A fitted model's guesses for materials that may not exist (not simulated directly)

Calculations on TiFe on GaSb(110) with ML-r2SCAN yield an interfacial energy per unit area (γ<sub>int</sub>) of 0.8 J m⁻². With ML-r2SCAN, we obtain for MoB on GaN(10-10) an interfacial energy per unit area (γ<sub>int</sub>) of 2.4 J m⁻². Calculations on AgZn on AlAs(001) with ML-r2SCAN yield an interfacial energy per unit area (γ<sub>int</sub>) of 0.8 J m⁻². Calculations on RhGe on AlAs(001) with ML-r2SCAN yield an interfacial energy per unit area (γ<sub>int</sub>) of 1.0 J m⁻². Calculations on Ho on BeTe(110) with ML-r2SCAN yield an interfacial energy per unit area (γ<sub>int</sub>) of -1.8 J m⁻². With ML-r2SCAN, we obtain for PdPb<sub>2</sub> on ZnSe(001) an interfacial energy per unit area (γ<sub>int</sub>) of 0.5 J m⁻². With ML-r2SCAN, we obtain for TiRu on O-terminated diamond(001) an interfacial energy per unit area (γ<sub>int</sub>) of -4.7 J m⁻². Calculations on VB on α-Ga<sub>2</sub>O<sub>3</sub>(11-20) with ML-r2SCAN yield an interfacial energy per unit area (γ<sub>int</sub>) of -0.2 J m⁻². Calculations on YSn<sub>3</sub> on ZnS(110) with ML-r2SCAN yield an interfacial energy per unit area (γ<sub>int</sub>) of -0.3 J m⁻². Calculations on RuO<sub>2</sub> on GaP(001) with ML-r2SCAN yield an interfacial energy per unit area (γ<sub>int</sub>) of -1.6 J m⁻². Calculations on Pd<sub>2</sub>Si on InAlP<sub>2</sub>(001) with ML-r2SCAN yield an interfacial energy per unit area (γ<sub>int</sub>) of 1.0 J m⁻². With ML-r2SCAN, we obtain for Hf2Ga3 on ZnO(0001) an interfacial energy per unit area (γ<sub>int</sub>) of -2.8 J m⁻².